Throughout this document, values are a machine-learned model's estimates of what the named functional would produce, not calculations or measurements. Some random noise has been added.

With ML-HSE06, the binding energy (drop in energy from two distant neutral defects to one neutral pair) for one Ru atom in an interstitial position in the first coordination shell of a single Mo interstitial in Si (Fd-3m) is 0.8 eV.
In this work, the incremental binding energy (separate cluster and interstitial minus the combined complex, all neutral) for a monovacancy with three C substituted in its first shell in Ge (Fd-3m) with an interstitial Hf atom attached at the ML-HSE06 level is 6.3 eV.
The predicted interstitial trapping energy for one Ta atom in an interstitial position attached to the dopant-decorated vacancy P4V in Si (Fd-3m) (remark: all defects neutral), using ML-HSE06, is about 1.87 eV.
In the case of the Na_i defect and one Se atom in place of a host Ge atom side by side in Ge (Fd-3m), the defect binding energy (pair and separate parts all uncharged, positive means bound) from ML-HSE06 is 0.53 eV.
In ML-HSE06, the binding energy associated with an interstitial Fe atom as a nearest neighbour of one N atom in an interstitial position in Ge (remark: all defects neutral) is 1.92 eV.
When substitutional Na on the Ge site and substitutional Sr on the Ge site in adjacent positions in the SiGe, ordered as zinc blende (the real alloy is random) lattice is treated with ML-HSE06, the pair binding strength (energy by which the neutral pair lies below its separate neutral constituents) is about 3.05 eV.
Property: pair binding energy; system: the Si monovacancy as a nearest neighbour of substitutional Ti in Si (Fd-3m) (remark: all defects neutral); ML-HSE06 value: 2.6 eV.
Method: ML-HSE06; property: defect-pair binding energy; structure: Br occupying one Si site next to the Re_Ge substitutional defect in SiGe, ordered as zinc blende (the real alloy is random) (remark: all defects neutral); value: 1.9 eV.
Method: ML-HSE06; property: neutral complex binding energy; structure: the Pd-on-Si substitution and a single vacancy side by side in silicon; value: 2.5 eV.
ML-HSE06 | interstitial Cr trapped by a dopant-vacancy complex of composition Ge4V in silicon | sequential binding energy (energy with which the preformed neutral cluster holds one further neutral interstitial) | 2.9 eV
In the case of one C atom in place of a host Ge atom next to Co substituting for Si in SiGe (F-43m) (remark: all defects neutral), the defect-defect binding energy from ML-HSE06 is 0.39 eV.
Within ML-HSE06, the complex binding energy (sum of the two neutral formation energies minus that of the neutral pair) for the first-neighbour pair formed by the Au interstitial and a single Br atom replacing Si in SiGe, ordered as zinc blende (the real alloy is random) comes to about 2.5 eV.
In ML-HSE06, the neutral complex binding energy associated with the 1NN complex of N at a site normally held by Ge with the Mo_i defect in Ge is about 3.1 eV.
Estimated overall cluster binding energy (all species neutral, positive when more stable than the fully separated parts) for a vacancy decorated with two Si and two In on adjacent substitutional sites in Ge (Fd-3m) (ML-HSE06): 2.5 eV.
If ML-HSE06 is used for interstitial S added to a vacant site bordered by one Te in substitutional positions in Si (Fd-3m), the resulting neutral-interstitial binding energy is 4.80 eV.
The ML-HSE06 binding energy of the added interstitial for a dopant-vacancy complex of composition S2V in Ge (Fd-3m) after capturing an interstitial Ti atom (remark: all defects neutral) is 2.91 eV.
